Estimated by a model fitted to DFT

| Crystal | Space group | System | Theory | Result |
|---|---|---|---|---|
| cubic Y2O3 | Ia-3, cubic | vanadium interstitial migration, bixbyite, q=+3 | ML-estimated HSE06 | migration barrier 1.99 eV |
| wurtzite AlN | P63mc | Be_i defect and one Ti atom in place of a host Al atom side by side | ML-predicted HSE06 | equilibrium binding energy at the conduction band's bottom 0.91 eV |